Rough figures, taken from calculations and perturbed at random

3C-carborundum, boron-on-carbon substitution complexed with an aluminum-on-silicon substitution (BC–AlSi) by approximate HSE06 => binding energy (positive if they attract) (Al_Si(-1) + B_C(0) → Al_Si–B_C(-1)) 0.84 eV
ferroelectric orthorhombic hafnium dioxide, silicon-on-hafnium substitution complexed with a scandium-on-hafnium substitution (SiHf–ScHf) by approximate HSE06 => binding energy (positive if they attract) (Fermi level at mid-gap) 0.09 eV
monoclinic gallia, lithium-on-gallium substitution complexed with an aluminum-on-gallium substitution (LiGa–AlGa) by approximate HSE06 => binding energy (positive if they attract) (between neutral defects) -0.76 eV
wurtzite gallium(III) nitride (space group P6₃mc, hexagonal), arsenic-on-nitrogen substitution complexed with an arsenic-on-nitrogen substitution (AsN–AsN) by approximate HSE06 => binding energy (positive if they attract) (As_N(0) + As_N(0) → As_N–As_N(0)) 0.12 eV
monoclinic ZrO2 (space group P21/c), Cl on O's site next to Sc on Zr's site by approximate HSE06 => binding energy (positive if they attract) (Cl_O(+1) + Sc_Zr(-1) → Cl_O–Sc_Zr(0)) 0.68 eV
tetragonal rutile stannic oxide, antimony-on-tin substitution complexed with an indium-on-tin substitution (SbSn–InSn) by approximate HSE06 => binding energy (positive if they attract) (Fermi level at mid-gap) 0.68 eV
wurtzite aluminium nitride, gallium-on-aluminum substitution complexed with a carbon-on-nitrogen substitution (GaAl–CN) by approximate HSE06 => binding energy (positive if they attract) (C_N(-1) + Ga_Al(0) → C_N–Ga_Al(-1)) 0.26 eV
β-Si3N4 (space group P63/m), Al on Si's site next to C on N's site by approximate HSE06 => binding energy (positive if they attract) (Fermi level at the valence band's top) 0.24 eV
diamond cubic Si (space group Fd-3m), B on Si's site next to In on Si's site by approximate HSE06 => binding energy (positive if they attract) (between neutral defects) 0.76 eV
HfZrO₄ (hafnium zirconate) (space group Pc, monoclinic), hydrogen at an interstitial site complexed with an oxygen vacancy defect (Hᵢ–Vac_O), ordered arrangement of the alloy atoms by approximate HSE06 (remark: the atom fills the vacancy) => binding energy (positive if they attract) (between neutral defects) 2.9 eV
alpha-quartz silicon dioxide, nitrogen-on-oxygen substitution complexed with a magnesium-on-silicon substitution (NO–MgSi) by approximate HSE06 (remark: Mg_Si–N_O(-3) may not be converged; Mg_Si–N_O can rearrange into a lower defect) => binding energy (positive if they attract) (Mg_Si(-2) + N_O(-1) → Mg_Si–N_O(-3)) -2.14 eV
zircon-type hafnium orthosilicate, titanium-on-hafnium substitution complexed with a fluorine-on-oxygen substitution (TiHf–FO) by approximate HSE06 (remark: some electrons of F_O–Ti_Hf(-4) may be the host's own; the host may rearrange around F_O(-1)) => binding energy (positive if they attract) (F_O(-1) + Ti_Hf(-2) + e⁻ → F_O–Ti_Hf(-4)) -0.19 eV